Neural-network predictions for known or invented materials:

When rhombohedral LaCa₂Sr₉ in No. 166 is calculated with ML-r2SCAN (remark: probably metallic, and in good metals electrons carry most of the heat), the κL,min is 0.257 W m⁻¹ K⁻¹.
When tetragonal Ca₂ZnFeO₃Se in No. 129 is calculated with ML-r2SCAN, the κL,min is 1.13 W m⁻¹ K⁻¹.
We ran ML-r2SCAN on orthorhombic La₄MgAg in No. 18 (remark: probably metallic, and in good metals electrons carry most of the heat) and found that its κL,min is 0.331 W m⁻¹ K⁻¹.
When cubic Ba₂CoSeO₆ in No. 225 is calculated with ML-r2SCAN+U, the κL,min is 1.26 W m⁻¹ K⁻¹.
We ran ML-r2SCAN+rVV10 on Ca6Y3Sb4As3 in C2/m and found that its κL,min is 0.587 W m⁻¹ K⁻¹.
We ran ML-r2SCAN+rVV10 on triclinic NbZn₁₀Hg₂ClO₁₄ in No. 2 and found that its κL,min is 0.92 W m⁻¹ K⁻¹.
When monoclinic Sr₂CaPtO₆ in No. 14 is calculated with ML-r2SCAN (remark: probably metallic, and in good metals electrons carry most of the heat), the κL,min is 1.12 W m⁻¹ K⁻¹.
We ran ML-r2SCAN on InZnO3 in P-1 and found that its κL,min is 1.20 W m⁻¹ K⁻¹.
When orthorhombic SrMg₂ZnF₈ in No. 65 is calculated with ML-r2SCAN, the κL,min is 1.18 W m⁻¹ K⁻¹.
When La2SmScSb4 in P2/m is calculated with ML-r2SCAN+rVV10 (remark: probably metallic, and in good metals electrons carry most of the heat), the κL,min is 0.497 W m⁻¹ K⁻¹.
When Ag2TaF7 in P21/c is calculated with ML-r2SCAN, the κL,min is 0.511 W m⁻¹ K⁻¹.
When monoclinic Ba₂IrNi in No. 11 is calculated with ML-r2SCAN (remark: probably metallic, and in good metals electrons carry most of the heat), the κL,min is 0.290 W m⁻¹ K⁻¹.
We ran ML-r2SCAN on orthorhombic MgAgZn₂Sn in No. 44 (remark: probably metallic, and in good metals electrons carry most of the heat) and found that its κL,min is 0.568 W m⁻¹ K⁻¹.
We ran ML-r2SCAN on orthorhombic BeTa₂O₆ in No. 60 and found that its κL,min is 1.56 W m⁻¹ K⁻¹.
We ran ML-r2SCAN+rVV10 on trigonal Ge₄BSbAs₃O₃ in No. 164 and found that its κL,min is 0.608 W m⁻¹ K⁻¹.
When monoclinic Ba₂NbO(PO₄)₂Cl in No. 4 is calculated with ML-r2SCAN, the κL,min is 0.87 W m⁻¹ K⁻¹.